The following values are all machine-learning estimates of the named functional's results, rather than calculations or measurements. Some random noise has been added.

The estimated r2SCAN data give the interface segregation energy (referenced to the dopant inside the semiconductor, negative if the best interface site attracts it) for In occupying one Si site at the junction of Li (bcc) and Si(001) (remark: an idealized interface) as -1.76 eV.
The neutral-pair binding energy (positive when the pair is more stable than its separate neutral parts) obtained with estimated HSE06 for monolayer MoS2 containing the Ti adatom and Se at a site normally held by S as nearest neighbours is about 1.3 eV.
Based on estimated HSE06, the binding energy (positive if they attract) (between neutral defects) for Zr at the Sn position next to the Fe interstitial (Zr_{Sn}–Fe_{i}) in α-tin monoxide (P4/nmm) is estimated at -0.1 eV.
The estimated r2SCAN work of separation after relaxation for an overlayer of In(101) on MgF2(110) with a sheet density of 9.1e14 H atoms per cm² at the buried interface (remark: not checked against measurements) is 0.1 J/m^2.
Note that the estimated HSE06 Eb for neutral defects (isolated defects minus complex) for S on O's site next to interstitial N in Cu2O (Pn-3m) is 0.7 eV.
[estimated r2SCAN] The relaxed work of separation (cost per unit area of detaching the film, with the impurity on the more favourable face) for the Ta(110)/TiN(110) interface with N at 1.09 monolayer coverage (remark: not checked against measurements) is 1.0 J/m^2.
The estimated HSE06 functional places the binding energy (positive if they attract) (between neutral defects) for the (Br_S–Wᵢ) defect complex in molybdenite (molybdenum disulfide) (P6₃/mmc) at about -0.1 eV.
According to estimated HSE06, the E_bind for neutral defects (energy cost of separating the pair) for the vacancy-Fe pair (Vac_N–Fe_Si) in β-trisilicon tetranitride equals about 4.85 eV.
Entry for Bi on Si's site next to Pd on Ge's site in zinc-blende SiGe (F-43m, an ordered alloy): estimated HSE06 binding energy (positive if they attract) (between neutral defects) = 1.4 eV.
As for a Te–Hf defect pair (Te_N–Hfᵢ) in wurtzite AlN (No. 186), the binding energy (positive if they attract) (between neutral defects) with estimated HSE06 comes out at about -0.5 eV.
Note that the estimated r2SCAN+rVV10 film-substrate work of separation (including relaxation, with the impurity remaining on the surface where it is more stable) for Pd(001) on bixbyite-type In2O3(110) with F at a dose of 1.2e15 cm^-2 trapped beneath the film (remark: this method failed a lab check: a work of adhesion's change between two substrates) is 1.13 J/m^2.
